Machine-learning estimates for materials that may not exist (not first-principles results):

MgP2 in P43212, N on P's site | ML-HSE (remark: further charges may be stable) | trap level Et − Ev (+/0) 0.11 eV
glassy TaLaOx (Ta:La = 71:29) | ML-r²SCAN+rVV10 (remark: a learned potential made the glass) | formation energy -3.27 eV atom⁻¹
glassy ZnSiInOx (Zn:Si:In = 50:35:15) | ML-r²SCAN+rVV10 (remark: a learned potential made the glass) | modulus of elasticity 85 GPa
glassy SiYAlOx (Si:Y:Al = 52:28:20) | an ML model of a learned potential | density 3.21 g cm⁻³
Cd in Ta at 750 K | ML-r²SCAN | ΔG_seg at grain boundaries -0.41 eV
Cd4OF3 in R-3m, no. 166 | ML-r²SCAN | compression modulus 75 GPa
Ag2TaOCl5 in P21 | ML-r²SCAN+rVV10 | electron band mass 2.55 m₀
amorphous SiO2/HfO2 with an oxide layer of 50% Gd and 50% Sn | ML-r²SCAN (remark: a learned potential made the glass; this method failed a lab check; the HfO2 is largely crystalline) | threshold voltage shift -0.231 V
film of crystalline Hf3MoN4 on a-HfO2 | ML-r²SCAN (remark: a learned potential made the glass; this method failed a lab check) | effective work function (EWF) 3.70 eV
CdSc2S4 in Cccm, no. 66, sulfur vacancy defect, defect formation energy minimized over growth conditions | ML-r²SCAN with HSE06 band edges (remark: further charges may be stable) | formation energy ΔEf with the Fermi level at the center of the bandgap 0.79 eV
ScAl4Te3N3 in P21 | ML-r²SCAN | static dielectric constant κ 10.4
NdHO in F-43m, no. 216 | ML-HSE (remark: 4f levels left out) | predicted energy band gap 4.68 eV
Ca3Zr3Ga2B4O18 in P-1, no. 2 | ML-r²SCAN | enthalpy of formation -3.07 eV atom⁻¹
ZnMnF4 in Cc, (110) surface, from the bulk band edges | ML-r²SCAN+U | ionisation energy 6.92 eV
CaRhAuAs2 in I-4m2, no. 119 | ML-HSE | predicted energy band gap 0.00 eV
Cs2TeI4Cl2 in Cm, no. 8 | ML-r²SCAN+rVV10 | hole effective mass mh* 1.10 m₀